According to an ML model of a dielectric-dependent hybrid + spin-orbit coupling, the β-(Al0.125Sc0.875)2O3/β-Al1.25In0.5Ga0.25O3 interface, (010) orientation, at the in-plane lattice constant of β-Ga2O3 (remark: this method failed a lab check) has a hole barrier from the first layer into the second of 0.26 eV. According to ML-r²SCAN, selenium dissolved at low concentration in face-centered cubic palladium has a heat of solution from its element of -0.06 eV. At the ML-r2SCAN+rVV10 level, YOxNy glass (O:N = 48:52) (remark: a learned potential made the glass) shows a density of 4.99 g/cm³. According to ML-r2SCAN+rVV10, Cs3AuI2 (Cm, #8) has an electron effective mass of 0.82 m_e. At the ML-r²SCAN level, amorphous Hf52B37Fe11 oxide (remark: a learned potential made the glass) shows a static dielectric constant of 12.7. At the ML-r2SCAN+rVV10 with HSE06 band edges level, Ag (111) on top of rock salt-structured BaO (001) shows an electron barrier of 2.05 eV. At the ML-r2SCAN+rVV10 level, hexagonal MoTe2 (0001) on top of tetragonal FePt (101) (remark: this method failed a lab check) shows a work of separation of 1.19 J/m². At the ML-r²SCAN level, Y3CdScS7 (P63, #173) shows a bulk modulus of 69 GPa. According to ML-r²SCAN, Y4NiCu3 (Pmm2, #25) has a plasma frequency of 3.59 eV. According to ML-r2SCAN+rVV10, two-layer AlGaTe3 (remark: this method failed a lab check) has a work of separation of 0.241 J/m². According to ML-r²SCAN, La2ScCo9 (R-3m, #166) has a plasma frequency of 2.75 eV. At the ML-r2SCAN+rVV10 level, the Al5Ge (01-12) surface (P-3m1, #164) shows a work function of 4.21 eV.